ML-r2SCAN with HSE06 band edges gives Ru at the Li position in Li3 O6 Sb1 Sr2 (Fddd) (defect formation energy minimized over growth conditions) (remark: further charges may be stable) a midgap formation energy of 2.25 eV.

an ML model of the study of a defect (r2SCAN, against HSE06's band edges) predicts that interstitial H in indium nitride (InN) (P6$_3$mc) (remark: further charges may be stable) has a defect formation energy E$_f$ (E$_F$ at midgap, most favorable chemical potentials) of 0.17 eV.